{"compound": "ScNi2Ga on 3C-SiC(001)", "method": "ML-r2SCAN with HSE06 band edges", "remark": "this method failed a lab check", "Schottky barrier to the conduction band [eV]": 0.42}
{"compound": "MgAl2Te2Se2", "space_group": "C2, No. 5", "method": "ML-r2SCAN and r2SCAN+rVV10", "static dielectric constant ε_0": 8.1}
{"compound": "Ag2CrNb2VO10", "space_group": "I4/m, No. 87", "method": "ML-r²SCAN", "ion-clamped dielectric constant": 6.13}
{"compound": "Mg7Al22O40", "space_group": "Cm, No. 8", "method": "ML-r²SCAN", "estimated VBM–CBM gap [eV]": 5.12}